Learned estimates of DFT results for possibly hypothetical materials (not first-principles results):

Within ML-r2SCAN+rVV10, a tetragonal PbTiO3(210)/Cu2CdGeS4(110) junction is found to have a shortest distance across the interface of 2.08 Å.

Within ML-r2SCAN+rVV10, a Sc2O3(110)/Lu2Si2O7(010) junction is found to have a shortest distance across the interface of 2.11 Å.

Within ML-r2SCAN+rVV10, a NaCl(100)/Ba2ZnN2(101) junction is found to have a shortest distance across the interface of 2.49 Å.

a NbGa3(112)/TaSe3(10-1) junction was studied in ML-r2SCAN+rVV10, where its shortest distance across the interface equals 2.51 Å.

Within ML-r2SCAN+rVV10, a TiC(100)/Ru2Si(010) junction is found to have a shortest distance across the interface of 1.90 Å.

a Rh(100)/PbBrF(001) junction was studied in ML-r2SCAN+rVV10, where its shortest distance across the interface equals 2.53 Å.

a tetragonal ZrO2(001)/BaSiF6(10-10) junction was studied in ML-r2SCAN+rVV10, where its shortest distance across the interface equals 2.30 Å.

a TmTl(110)/InAs(110) junction, fit 2 was studied in ML-r2SCAN+rVV10, where its shortest distance across the interface equals 2.76 Å.

a TiAl(101)/Ti(0001) junction was studied in ML-r2SCAN+rVV10, where its shortest distance across the interface equals 2.70 Å.

a Pt2Ge(10-10)/Sb2Te3(0001) junction was studied in ML-r2SCAN+rVV10, where its shortest distance across the interface equals 2.63 Å.

Within ML-r2SCAN+rVV10, a MnAs(10-10)/AcH2(111) junction is found to have a shortest distance across the interface of 2.52 Å.

a MgGeAs2(100)/AlSb(110) junction was studied in ML-r2SCAN+rVV10, where its shortest distance across the interface equals 2.45 Å.

a bcc W(110)/Sr2PdO3(001) junction was studied in ML-r2SCAN+rVV10, where its shortest distance across the interface equals 1.96 Å.

Within ML-r2SCAN+rVV10, a BaS(100)/MnPt(001) junction is found to have a shortest distance across the interface of 2.52 Å.

a NaMgF3(010)/ZnGa2O4(100) junction was studied in ML-r2SCAN+rVV10, where its shortest distance across the interface equals 1.93 Å.

a tetragonal MoO2(100)/Mo(111) junction was studied in ML-r2SCAN+rVV10, where its shortest distance across the interface equals 1.96 Å.